Estimates, from a fitted model

For each compound: ML-estimated ion-clamped dielectric constant; ML-estimated volume modulus [gigapascals]
GdPb2Cl7 is 4.14 32
BaEuGaO4 (I4/mmm) is 3.95 110
EuMg2As2 (#164) is 8.4 49
Na0.98K0.02Br is 2.57 20
Ca3GaAs3 is 9.2 51
Cu2BaSnS1.1Se2.9 is 7.2 46
SrBiBO4 is 3.93 60
RbBr0.25Cl0.75 is 2.24 16
Cu2O4SnZn is 4.90 130
Ge2Sb2S4Se is 11.3 32
Ba2TiZrN4 is 6.8 100
CaCu3Zr4O12 (#204) is 5.1 190
SnGeO3 (#162) is 4.55 30
Sm3GaTe3O3 is 7.6 66
ZrGe2Te2As4Se12 is 11.5 25
LaCrO2.11N0.89 (Pnma) is 6.8 170
In5Cu3Te2S6 is 7.8 53
CuPbO3 (#221) is 8.9 80
Al0.9In0.1N is 4.34 190
KTa0.8Sb0.2O3 is 4.05 130
K0.95Rb0.05I is 2.65 12
In3Ag7S8 is 7.0 50
NiSb2F12 is 2.08 25
EuBe0.01Cd1.99P2 is 12.5 59
Rb2Cd3I8 is 3.84 12
Nb2InBr13 is 4.60 11
Cs5AlS4 is 3.53 18
MgMnF3 is 2.16 100
LiZnF3 is 2.11 79
Na7IN2 is 3.99 29
KNbGeO5 (#62) is 3.58 74
Rb2Ga6Te3SeS6 is 5.3 27